Values estimated by a neural network for possibly hypothetical materials (not simulated directly):

We ran ML-r²SCAN on Pt3Ga2As (Pnma) and found that its α_V/3 at 300 K is 11.1 10⁻⁶/K.

We ran ML-r2SCAN, quasi-harmonic to first order on CoRh4 (I4/m) and found that its direction-averaged linear expansion coefficient α_L(300 K) computed with the r2SCAN functional is 9.3 10⁻⁶/K.